Estimates for ideal, clean interfaces

formula & functional & remark & interfacial work of separation [J/m^2] \\
\hline
YGe$_{3}$(001) with a Zn(0001) overlayer & ML-estimated r2SCAN+rVV10 & - & 1.32 \\
Ni(111) with a Rh$_{2}$P(110) overlayer & ML-estimated r2SCAN+rVV10 & - & 3.48 \\
Ce(111) on TiSi-ended Ti5Si3(0001) (Mn5Si3 structure) & ML-estimated r2SCAN+rVV10 & this method has passed no lab check, and failed one on pairs that react & 2.72 \\
Na$_{2}$S(110) with a trigonal Si$_{3}$N$_{4}$(10$\bar{1}$0) overlayer & ML-estimated r2SCAN+rVV10 & - & 1.68 \\
Fm-3m Ag(111) on Cmcm HfSi2(001) & ML-estimated r2SCAN+rVV10 & - & 2.05 \\
I41/amd Mo2N(001) on Im-3m Mo(110) & ML-estimated r2SCAN+rVV10 & - & 4.33 \\
V$_{8}$N(110) with a Lu(0001) overlayer & ML-estimated r2SCAN+rVV10 & - & 3.48 \\
Pt(001) on a fluorite-type CeO$_{2}$(111) substrate & ML-estimated r2SCAN+rVV10 & this method failed a lab check: a work of adhesion's change between two substrates & 1.54 \\
Cmcm CaPtO3(010) on R-3m RbSmO2(0001) & ML-estimated r2SCAN+rVV10 & - & 1.46 \\
P4/mbm V3B2(110) on Fddd Sc2Te3(001) & ML-estimated r2SCAN+rVV10 & this method failed a lab check: work of separation & 2.19 \\
CsF(110) with a hexagonal C(0001) overlayer & ML-estimated r2SCAN+rVV10 & this method failed a lab check: work of separation & 0.22 \\
TiAl(101) on a MnP-type PdSi(111) substrate & ML-estimated r2SCAN+rVV10 & this method has passed no lab check, and failed one on pairs that react & 3.02 \\
V$_{2}$GaC(0001) with a NdPt$_{2}$(110) overlayer & ML-estimated r2SCAN+rVV10 & - & 4.09 \\
Be(0001) with a Nb$_{2}$GaC(0001) overlayer & ML-estimated r2SCAN+rVV10 & - & 4.58 \\
NaInS$_{2}$(10$\bar{1}$4) with a Ru(10$\bar{1}$1) overlayer & ML-estimated r2SCAN+rVV10 & this method failed a lab check: work of separation & 2.12 \\
I4/mmm WSi2(101) on R-3m MoB2(10-11) & ML-estimated r2SCAN+rVV10 & - & 4.15 \\
AlF$_{3}$(11$\bar{2}$0) with a Pt(100) overlayer & ML-estimated r2SCAN+rVV10 & this method failed a lab check: work of separation & 0.35 \\
P63/mmc Ti2InN(0001) on Pm-3m HoRh(110) & ML-estimated r2SCAN+rVV10 & - & 3.51 \\
RuO$_{2}$(100) with a CuAl(11$\bar{2}$) overlayer & ML-estimated r2SCAN+rVV10 & - & 3.02 \\
Fm-3m Ag(111) on I4/mmm VNi3(001) & ML-estimated r2SCAN+rVV10 & - & 3.17 \\
I41/a CaWO4(101) on Fd-3m ZnRh2O4(111) & ML-estimated r2SCAN+rVV10 & - & 1.56 \\
tetragonal MoO$_{2}$(100) with a Ti$_{3}$AlC(111) overlayer & ML-estimated r2SCAN+rVV10 & - & 3.87 \\
C2/m CuAl(11-2) on Fm-3m PbSe(110) & ML-estimated r2SCAN+rVV10 & this method failed a lab check: work of separation & 1.2 \\
NiAl(110) on an olivine-type BeAl$_{2}$O$_{4}$(101) substrate & ML-estimated r2SCAN+rVV10 & this method failed a lab check: a work of adhesion's change between two substrates & 1.1 \\
Ca$_{2}$PI(0001) with a Ru(10$\bar{1}$0) overlayer & ML-estimated r2SCAN+rVV10 & this method failed a lab check: work of separation & 0.84 \\
NaMgF$_{3}$(010) with a MgSe(100) overlayer & ML-estimated r2SCAN+rVV10 & - & 0.94 \\
SrO$_{2}$(001) with a BaH$_{2}$(001) overlayer & ML-estimated r2SCAN+rVV10 & - & 0.58 \\
Fm-3m LaBi(100) on Fm-3m RbCl(100) & ML-estimated r2SCAN+rVV10 & this method failed a lab check: work of separation & 0.53 \\
P6/mmm YGa2(0001) on Fm-3m Rh(110) & ML-estimated r2SCAN+rVV10 & - & 4.1 \\
Y$_{2}$SiO$_{5}$(10$\bar{1}$) with a CuAu(110) overlayer & ML-estimated r2SCAN+rVV10 & this method failed a lab check: work of separation & 0.86 \\
SrTiO$_{3}$(100) with a tetragonal GeO$_{2}$(100) overlayer & ML-estimated r2SCAN+rVV10 & - & 0.93 \\
MgB$_{9}$N(0001) with a SrCaSi(001) overlayer & ML-estimated r2SCAN+rVV10 & - & 1.51 \\